A fitted model's guesses for possibly hypothetical materials

Rb₃IO₅ [Cmcm] / ML-DFT-r2SCAN / me* 0.65 mₑ
rubidium magnesium vanadium fluoride Rb₄Mg₃VF₁₂ [Im3̄m] / ML-r2SCAN+U / me* 0.49 mₑ
ZnMnH₂Cl₈ [C2/m] / ML-r2SCAN+U+rVV10 / me* 4.4 mₑ
SrGe₃Se₄ [Pm] / ML-DFT-r2SCAN / me* 0.31 mₑ
Li₃B₅S₈(SH)₂ [P4₁2₁2] / ML-DFT-r2SCAN / me* 2.01 mₑ
TlAg3HfS4 [P-43m] / ML-r2SCAN+rVV10 / me* 0.63 mₑ
In₂BAs₃O₁₂ [P6₃/m] / ML-DFT-r2SCAN / me* 0.44 mₑ
lithium samarium osmium oxide LiSm₂OsO₆ [P2₁/c] / ML-DFT-r2SCAN / me* 3.7 mₑ
Ca₄Sb₂O₉ [P1̄] / ML-r2SCAN+U / me* 0.49 mₑ
rubidium magnesium cadmium antimonide RbMg₃CdSb₃ [Pmm2] / ML-r2SCAN+rVV10 / me* 0.31 mₑ
AgInI4 [P21/c] / ML-r2SCAN+rVV10 / me* 0.65 mₑ
K₃SbO₃ [P2₁3] / ML-DFT-r2SCAN / me* 3.0 mₑ
K₃NaLi₈La₄As₈ [Imm2] / ML-DFT-r2SCAN / me* 0.71 mₑ
calcium manganese cobalt fluoride Ca₂MnCo₃F₁₂ [Imm2] / ML-r2SCAN+U / me* 10.9 mₑ
Mn₃Al₄CrO₄F₁₆ [C2/m] / ML-DFT-r2SCAN / me* 16.0 mₑ
PdSiS₃ [C2/m] / ML-r2SCAN+rVV10 / me* 0.57 mₑ
calcium yttrium tantalum nitride Ca₂Y₃TaN₆ [P3m1] / ML-DFT-r2SCAN / me* 0.44 mₑ
Fr₂GeB₄O₉ [C2] / ML-DFT-r2SCAN / me* 0.53 mₑ
scandium chromium chloride Sc₂CrCl₈ [C2/m] / ML-r2SCAN+U / me* 3.1 mₑ
sodium cadmium gallium oxide NaCd₂GaO₄ [I4̄2m] / ML-HSE06 with spin–orbit coupling / me* 0.260 mₑ
copper titanium oxide Cu₂Ti₅O₁₁ [C2/m] / ML-r2SCAN+U / me* 3.8 mₑ
CaCo₂Se₂O₂ [P1] / ML-HSE06 with spin-orbit coupling where it matters, over all directions / me* 1.43 mₑ
CsAgSb₄O₁₁ [R3c] / ML-DFT-r2SCAN / me* 0.31 mₑ
cesium erbium copper sulfide CsEr₂Cu₃S₅ [Cmcm] / ML-DFT-r2SCAN / me* 0.70 mₑ
potassium radium hydride KRaH₃ [Pm3̄m] / ML-DFT-r2SCAN / me* 0.47 mₑ
NaSbO2(OH)2 [C2/c] / ML-r2SCAN+rVV10 / me* 0.45 mₑ
BaAg₂GeSeS₃ [P1] / ML-DFT-r2SCAN / me* 0.30 mₑ
MnAs(CO₃)₂ [R3̄] / ML-r2SCAN+U / me* 1.76 mₑ
Ca3V2O8 [Cm] / ML-DFT-r2SCAN / me* 5.6 mₑ
BaAlGa5As2O15 [C2] / ML-DFT-r2SCAN / me* 0.39 mₑ
lithium yttrium osmium oxide Li₂YOs₃O₈ [R3m] / ML-r2SCAN+U / me* 4.0 mₑ
KNaB₁₂H₁₂ [P1] / ML-DFT-r2SCAN / me* 0.72 mₑ